# Output of a DFT surrogate for known or invented materials

ML-r²SCAN shifted to the HSE06 gap run on Sr2Nb2O7 (strontium pyroniobate) [Fd-3m] finished: long-wavelength index of refraction = 2.2
ML-r²SCAN with spin–orbit coupling run on Li3BiO3 [P-1] finished: SOC-induced valence-band spin splitting = 0.0 meV